Surrogate-model predictions

- monoclinic NbAs2(20-1) grown on tetragonal Sr4P2O(101): estimated r2SCAN+rVV10 (remark: this method failed a lab check: work of separation) separation work 1.09 J/m²
- bcc Nb(110) grown on orthorhombic Ru2Si(001): estimated r2SCAN+rVV10 separation work 4.92 J/m²
- triclinic Bi4O7(010) grown on monoclinic LaNbO4(22-1): estimated r2SCAN+rVV10 separation work 0.89 J/m²
- fcc Pd(100) grown on orthorhombic Pd2B(010): estimated r2SCAN+rVV10 separation work 3.28 J/m²
- orthorhombic TiSi(001) grown on tetragonal CuGaS2(101): estimated r2SCAN+rVV10 (remark: this method failed a lab check: work of separation) separation work 1.28 J/m²
- monoclinic MoO2(010) grown on tetragonal Sr3SiO5(110): estimated r2SCAN+rVV10 (remark: this method failed a lab check: work of separation) separation work 1.53 J/m²
- B2 TiTc(111) grown on CsCl-type TmTl(110): estimated r2SCAN+rVV10 separation work 3.14 J/m²
- bcc Cs(100) grown on cubic BaMoO3(100): estimated r2SCAN+rVV10 separation work 0.87 J/m²
- cubic Rb2SnCl6(110) grown on antiperovskite Sr3BiN(110): estimated r2SCAN+rVV10 separation work 1.08 J/m²
- B2 TiRe(100) grown on bcc Li(100): estimated r2SCAN+rVV10 separation work 2.67 J/m²
- monoclinic V2Se9(110) grown on cubic SrO(100): estimated r2SCAN+rVV10 separation work 0.47 J/m²
- I41/amd Sn(110) on R-3m RbLuS2(10-14): estimated r2SCAN+rVV10 (remark: this method failed a lab check: work of separation) separation work 0.46 J/m²
- orthorhombic ScGe(010) grown on ZrSi2-type HfGe2(021): estimated r2SCAN+rVV10 separation work 1.84 J/m²
- monoclinic ScTaO4(010) grown on Ruddlesden-Popper Ba2ZrS4(001): estimated r2SCAN+rVV10 separation work 1.2 J/m²
- P63/mmc TaS2(0001) on P6/mmm YB2(11-20): estimated r2SCAN+rVV10 separation work 1.99 J/m²
- tetragonal Sr2Nb5O9(001) grown on hexagonal WC(11-20): estimated r2SCAN+rVV10 separation work 2.04 J/m²